According to ML-r²SCAN, rhodium in titanium at 550 K has a segregation free energy at grain boundaries (ΔF_seg) of -0.5 eV. At the ML-r²SCAN level, Pt solute in hcp Co at 600 K shows a segregation free energy at grain boundaries (ΔF_seg) of -0.2 eV. At the ML-r²SCAN level, cadmium in palladium at 550 K shows a segregation free energy at grain boundaries (ΔF_seg) of -0.1 eV. According to ML-r²SCAN, barium in platinum at 600 K has a segregation free energy at grain boundaries (ΔF_seg) of -2.0 eV. At the ML-r²SCAN level, Cd in Al at 900 K shows a segregation free energy at grain boundaries (ΔF_seg) of -0.4 eV. According to ML-r²SCAN, scandium in aluminum at 550 K has a segregation free energy at grain boundaries (ΔF_seg) of -0.4 eV. According to ML-r²SCAN, tin in aluminum at 550 K has a segregation free energy at grain boundaries (ΔF_seg) of -0.7 eV. According to ML-r²SCAN, nitrogen in ruthenium at 750 K has a segregation free energy at grain boundaries (ΔF_seg) of -1.1 eV. At the ML-r²SCAN level, barium in copper at 750 K shows a segregation free energy at grain boundaries (ΔF_seg) of -2.3 eV. At the ML-r²SCAN level, palladium in molybdenum at 400 K shows a segregation free energy at grain boundaries (ΔF_seg) of -1.2 eV. According to ML-r²SCAN, nitrogen in tungsten at 450 K has a segregation free energy at grain boundaries (ΔF_seg) of -2.9 eV. According to ML-r²SCAN, cobalt in molybdenum at 550 K has a segregation free energy at grain boundaries (ΔF_seg) of -1.1 eV.